K4ZnMnV4O14 [P4_2/m] | ML-r²SCAN+U (remark: without LO-TO splitting) | highest Γ-point phonon frequency 972 cm⁻¹
In0.5625Al0.125Ga0.3125P/In0.1875Al0.8125As on Al0.1875Ga0.8125P(001) | ML-HSE06 + spin-orbit coupling (remark: this method failed a lab check) | conduction band step from the first layer to the second layer -0.28 eV
Ba3La2TeO9 [C2/c] | ML-hybrid DFT (HSE06) | electronic contribution to the dielectric constant 3.78
LaTe(100) (Fm-3m) contact on SrTiO3(110) (Pm-3m) | ML-r²SCAN+rVV10 with HSE06 band edges (remark: this method failed a lab check) | n-type Schottky barrier height 0.06 eV
GaS monolayer contacted by Mo(110) | ML-r²SCAN+rVV10 | unrelaxed work of separation W_sep 1.44 J/m²
LiMgCu2 [Fm-3m] | ML-DFT (r2SCAN) | shear modulus μ 29.0 GPa
Ni in Ir at 650 K | ML-DFT (r2SCAN) | grain-boundary segregation free energy ΔG_seg -0.22 eV
a-Si0.51Al0.41La0.08O1.009N0.497 | ML-DFT (r2SCAN) (remark: a learned potential made the glass) | predicted band gap including tail states 3.27 eV
Tc3Pt/a-Al2O3 stack | ML-DFT (r2SCAN) (remark: a learned potential made the glass) | unrelaxed work of separation 1.87 J/m²
AlAs0.125P0.3125Sb0.5625/In0.875Al0.125As0.3125P0.6875 (substrate: InP(001)) | ML-HSE06 + spin-orbit coupling (remark: this method failed a lab check) | conduction band step from the first layer to the second layer -0.45 eV
AlSb/InxAl1−xSb (x = 0.0625) (substrate: InP(001)) | ML-HSE06 + spin-orbit coupling (remark: this method failed a lab check) | valence band step from the second layer to the first layer -0.05 eV
Rb2Mg2SbP [P4mm] | ML-r²SCAN+rVV10 | formation energy -0.74 eV per atom
ThGaSi [P-6m2] | ML-DFT (PBEsol) | compression modulus 104 GPa
Co6GaAl5 [Cmmm] | ML-DFT (r2SCAN) | shear modulus μ 128 GPa
BaSnO3(110) (Pm-3m) covered by Bi2S3(100) (Pnma), coincidence cell 4 | ML-r²SCAN+rVV10 with HSE06 band edges | valence band step from the substrate to the film 1.48 eV
BaCd2AlO4F [I4/mcm], Al vacancy | ML-r²SCAN with HSE06 band edges (remark: further charges may be stable) | (+/0) level relative to the valence band maximum 1.37 eV